Output of a DFT surrogate for materials that may not exist (not simulated directly).

ML-HSE06 + SOC run on InAlP (In content 18.75%)/ZnMgS (Zn content 25%) heterostructure, strained to AlP (001) (remark: this method failed a lab check) finished: barrier height for holes going from the first layer to the second layer = 1.50 eV
ML-HSE06 + SOC run on Al0.5625Ga0.4375As0.0625P0.9375/InAlAs (In content 43.75%) heterostructure, strained to InP (001) (remark: this method failed a lab check) finished: barrier height for holes going from the first layer to the second layer = -0.02 eV
ML-HSE06 + SOC run on AlGaAs (Al content 18.75%)/AlP heterostructure, strained to In0.0625Al0.9375P (001) (remark: this method failed a lab check) finished: barrier height for holes going from the first layer to the second layer = 1.17 eV
ML-HSE06 + SOC run on InGaAs (In content 87.5%)/Zn0.25Cd0.1875Mg0.5625Se heterostructure, strained to GaSb (001) (remark: this method failed a lab check) finished: barrier height for holes going from the first layer to the second layer = 1.19 eV
ML-HSE06 + SOC run on In0.125Al0.1875Ga0.6875As/Al0.5Ga0.5As0.75Sb0.25 heterostructure, strained to InP (001) (remark: this method failed a lab check) finished: barrier height for holes going from the first layer to the second layer = -0.03 eV
ML-HSE06 + SOC run on In0.5Ga0.5As0.1875P0.8125/AlAs0.4375P0.5625 on In0.75Ga0.25P(110) (remark: this method failed a lab check) finished: barrier height for holes going from the first layer to the second layer = 0.30 eV
ML-HSE06 + SOC run on InAs/In0.375Ga0.625As0.8125Sb0.1875 heterostructure, strained to InP (001) (remark: this method failed a lab check) finished: barrier height for holes going from the first layer to the second layer = -0.07 eV
ML-HSE06 + SOC run on InAsSb (Sb content 12.5%)/AlAsSb (Sb content 50%) heterostructure, strained to InP (001) (remark: this method failed a lab check) finished: barrier height for holes going from the first layer to the second layer = 0.37 eV
ML-HSE06 + SOC run on In0.3125Ga0.6875As/In0.25Al0.75As on AlAs0.9375P0.0625(001) (remark: this method failed a lab check) finished: barrier height for holes going from the first layer to the second layer = 0.44 eV
ML-HSE06 + SOC run on AlGaSb (Al content 56.25%)/AlAsSb (Sb content 62.5%) heterostructure, strained to GaSb (001) (remark: this method failed a lab check) finished: barrier height for holes going from the first layer to the second layer = 0.32 eV
ML-HSE06 + SOC run on In0.25Ga0.75As0.25Sb0.75/GaAs0.5625Sb0.4375 on GaSb(001) (remark: this method failed a lab check) finished: barrier height for holes going from the first layer to the second layer = 0.02 eV
ML-HSE06 + SOC run on GaSb/In0.75Al0.25P on ZnS0.5Se0.5(110) (remark: this method failed a lab check) finished: barrier height for holes going from the first layer to the second layer = 1.63 eV
ML-HSE06 + SOC run on Si0.21875Ge0.78125/Si0.71875Sn0.28125 on Si(110) (remark: this method failed a lab check) finished: barrier height for holes going from the first layer to the second layer = 0.08 eV
ML-HSE06 + SOC run on AlP/Al0.0625Ga0.9375As0.375P0.625 on GaP(001) (remark: this method failed a lab check) finished: barrier height for holes going from the first layer to the second layer = -0.88 eV
ML-HSE06 + SOC run on AlGaP (Al content 75%)/In0.5Ga0.5As0.1875P0.8125 heterostructure, strained to GaAs (001) (remark: this method failed a lab check) finished: barrier height for holes going from the first layer to the second layer = -0.41 eV
ML-HSE06 + SOC run on InGaSb (In content 68.75%)/In0.5625Ga0.4375As0.5625Sb0.4375 heterostructure, strained to GaSb (001) (remark: this method failed a lab check) finished: barrier height for holes going from the first layer to the second layer = 0.48 eV
ML-HSE06 + SOC run on SiGe (Ge content 3.125%)/ZnCdS (Zn content 62.5%) heterostructure, strained to GaAs (001) (remark: this method failed a lab check) finished: barrier height for holes going from the first layer to the second layer = 1.31 eV
ML-HSE06 + SOC run on InP/InAsSb (Sb content 12.5%) heterostructure, strained to Zn0.375Cd0.625Se (001) (remark: this method failed a lab check) finished: barrier height for holes going from the first layer to the second layer = -0.73 eV
ML-HSE06 + SOC run on Cd0.3125Mg0.6875S0.5625Te0.4375/Hg0.4375Cd0.5625Se on InAs(001) (remark: this method failed a lab check) finished: barrier height for holes going from the first layer to the second layer = -0.15 eV
ML-HSE06 + SOC run on Si0.15625Ge0.84375/Si0.6875Ge0.3125 on Si0.75Ge0.25(001) (remark: this method failed a lab check) finished: barrier height for holes going from the first layer to the second layer = 0.56 eV
ML-HSE06 + SOC run on Zn0.5Mg0.5S0.5Se0.25Te0.25/GaP heterostructure, strained to GaAs (001) (remark: this method failed a lab check) finished: barrier height for holes going from the first layer to the second layer = -0.56 eV
ML-HSE06 + SOC run on In0.25Al0.75As/AlAs0.625P0.375 on GaAs(001) (remark: this method failed a lab check) finished: barrier height for holes going from the first layer to the second layer = 0.38 eV
ML-HSE06 + SOC run on In0.625Al0.25Ga0.125As/InAs0.4375P0.5625 on InP(110) (remark: this method failed a lab check) finished: barrier height for holes going from the first layer to the second layer = 0.05 eV
ML-HSE06 + SOC run on HgMgTe (Hg content 37.5%)/InAlSb (In content 81.25%) heterostructure, strained to In0.5Ga0.5Sb (001) (remark: this method failed a lab check) finished: barrier height for holes going from the first layer to the second layer = -0.82 eV